- LaAlO3/CaHfO3 heterojunction grown on Ca0.5Pb0.5Zr0.5Ge0.5O3(001): an ML model of a dielectric-dependent hybrid + spin-orbit coupling (remark: this method failed a lab check) CBM of CaHfO3 relative to LaAlO3 0.9 eV
- LaScO3/Y0.5Bi0.5Al0.25Sc0.75O3 heterojunction grown on KTaO3(001): an ML model of a dielectric-dependent hybrid + spin-orbit coupling (remark: this method failed a lab check) CBM of Y0.5Bi0.5Al0.25Sc0.75O3 relative to LaScO3 -1.1 eV